According to ML-r2SCAN+rVV10, amorphous magnesium-sulfur (5 at.% Mg and 95 at.% S) (remark: a learned potential made the glass) has a density ρ of 2.0 g/cm3.

At the ML-r2SCAN+rVV10 level, amorphous zinc-tellurium-selenium-sulfur (14 at.% Zn, 45 at.% Te, 24 at.% Se and 17 at.% S) (remark: a learned potential made the glass) shows a density ρ of 4.9 g/cm3.

At the ML-r2SCAN+rVV10 level, amorphous W/Ga-doped SnO2 (10 cation % W and 7 cation % Ga) (remark: a learned potential made the glass) shows a density ρ of 6.5 g/cm3.

At the ML-r2SCAN+rVV10 level, amorphous gallium-germanium-antimony-selenium (10 at.% Ga, 46 at.% Ge, 13 at.% Sb and 31 at.% Se) (remark: a learned potential made the glass) shows a density ρ of 5.2 g/cm3.

At the ML-r2SCAN meta-GGA level, amorphous titanium-nickel (58 at.% Ti and 42 at.% Ni) (remark: a learned potential made the glass) shows a density ρ of 6.2 g/cm3.

At the ML-r2SCAN+rVV10 level, amorphous Si-Ca-Mg-O (cation ratio Si:Ca:Mg = 51:27:22) (remark: a learned potential made the glass) shows a density ρ of 2.8 g/cm3.

At the ML-r2SCAN+rVV10 level, amorphous Hf53Sr40Sc7 oxide (remark: a learned potential made the glass) shows a density ρ of 6.9 g/cm3.

At the ML-r2SCAN+rVV10 level, amorphous Sb56Zn44 oxide (remark: a learned potential made the glass) shows a density ρ of 6.0 g/cm3.

At the ML-r2SCAN+rVV10 level, amorphous Zn-Ge-Si-O (cation ratio Zn:Ge:Si = 55:29:16) (remark: a learned potential made the glass) shows a density ρ of 4.6 g/cm3.

According to ML-r2SCAN meta-GGA, amorphous cobalt-gold-zirconium (67 at.% Co, 24 at.% Au and 9 at.% Zr) (remark: a learned potential made the glass) has a density ρ of 11.3 g/cm3.

At the ML-r2SCAN meta-GGA level, amorphous nickel-barium-lanthanum-tungsten (63 at.% Ni, 17 at.% Ba, 14 at.% La and 6 at.% W) (remark: a learned potential made the glass) shows a density ρ of 7.3 g/cm3.

According to ML-r2SCAN+rVV10, amorphous (Hf0.51Te0.49)O2 (remark: a learned potential made the glass) has a density ρ of 7.0 g/cm3.

According to ML-r2SCAN meta-GGA, amorphous Co76B19Si5 (remark: a learned potential made the glass) has a density ρ of 8.2 g/cm3.

According to ML-r2SCAN+rVV10, amorphous germanium-silicon-selenium-sulfur (26 at.% Ge, 13 at.% Si, 40 at.% Se and 21 at.% S) (remark: a learned potential made the glass) has a density ρ of 3.6 g/cm3.

According to ML-r2SCAN+rVV10, amorphous antimony-selenium (16 at.% Sb and 84 at.% Se) (remark: a learned potential made the glass) has a density ρ of 4.6 g/cm3.

According to ML-r2SCAN+rVV10, amorphous Si-doped In2O3 (13 cation % Si) (remark: a learned potential made the glass) has a density ρ of 6.3 g/cm3.

At the ML-r2SCAN meta-GGA level, amorphous W7Ni3 (remark: a learned potential made the glass) shows a density ρ of 16.5 g/cm3.

At the ML-r2SCAN+rVV10 level, amorphous bismuth-indium-sulfur (58 at.% Bi, 22 at.% In and 20 at.% S) (remark: a learned potential made the glass) shows a density ρ of 7.0 g/cm3.

According to ML-r2SCAN+rVV10, amorphous Sr25.2Zr14.3Al8.1O25.7N26.8 (remark: a learned potential made the glass) has a density ρ of 4.5 g/cm3.

At the ML-r2SCAN+rVV10 level, amorphous Zn/P-doped SiO2 (19 cation % Zn and 5 cation % P) (remark: a learned potential made the glass) shows a density ρ of 2.6 g/cm3.

At the ML-r2SCAN+rVV10 level, amorphous Sb78Si13Sn9 oxide (remark: a learned potential made the glass) shows a density ρ of 5.3 g/cm3.

At the ML-r2SCAN+rVV10 level, amorphous germanium-selenium-sulfur (22 at.% Ge, 66 at.% Se and 12 at.% S) (remark: a learned potential made the glass) shows a density ρ of 3.9 g/cm3.

According to ML-r2SCAN+rVV10, amorphous magnesium-tellurium-selenium (44 at.% Mg, 26 at.% Te and 30 at.% Se) (remark: a learned potential made the glass) has a density ρ of 4.2 g/cm3.

At the ML-r2SCAN+rVV10 level, amorphous gallium-magnesium-tellurium-selenium (28 at.% Ga, 23 at.% Mg, 27 at.% Te and 22 at.% Se) (remark: a learned potential made the glass) shows a density ρ of 4.7 g/cm3.

According to ML-r2SCAN+rVV10, amorphous Si28.4Ba8.5O58.7N4.4 (remark: a learned potential made the glass) has a density ρ of 3.2 g/cm3.

At the ML-r2SCAN+rVV10 level, amorphous Si-doped La2O3 (6 cation % Si) (remark: a learned potential made the glass) shows a density ρ of 6.1 g/cm3.

At the ML-r2SCAN+rVV10 level, amorphous Bi-Nb-Si-O (cation ratio Bi:Nb:Si = 54:33:13) (remark: a learned potential made the glass) shows a density ρ of 6.6 g/cm3.

At the ML-r2SCAN+rVV10 level, amorphous Si56Al44 oxynitride with 46% N (remark: a learned potential made the glass) shows a density ρ of 2.9 g/cm3.

According to ML-r2SCAN meta-GGA, amorphous cobalt-hafnium-tantalum (78 at.% Co, 15 at.% Hf and 7 at.% Ta) (remark: a learned potential made the glass) has a density ρ of 11.1 g/cm3.

According to ML-r2SCAN+rVV10, amorphous Sb58Se18Te24 (remark: a learned potential made the glass) has a density ρ of 5.9 g/cm3.

At the ML-r2SCAN+rVV10 level, amorphous Si38Hf29Ti27Al6 oxide (remark: a learned potential made the glass) shows a density ρ of 4.7 g/cm3.

At the ML-r2SCAN+rVV10 level, amorphous Si27.6Al11.8O35.7N24.8 (remark: a learned potential made the glass) shows a density ρ of 2.8 g/cm3.